# Machine-learning estimates for real and hypothetical materials

With ML-r²SCAN with HSE06's shift, we obtain for amorphous Ge92La5B3 oxide (remark: a learned potential made the glass; this method failed a lab check) an estimated Tauc gap energy E$_T$ of 4.84 eV.
With ML-r²SCAN, quasi-harmonic to first order, we obtain for SrAlScTe$_4$ (P2/m, monoclinic) an average linear CTE at 300 K (r2SCAN) of 12.7 ppm/K.
With ML-HSE06, we obtain for Na$_{21}$PbZr$_{12}$O$_{35}$(NO$_2$) (Cm, monoclinic) an estimated E$_{gap}$ of 3.58 eV.
With ML-r²SCAN+rVV10, we obtain for Bi$_3$AlSe$_6$ (C2/m, monoclinic) a B$_0$ of 31.5 GPa.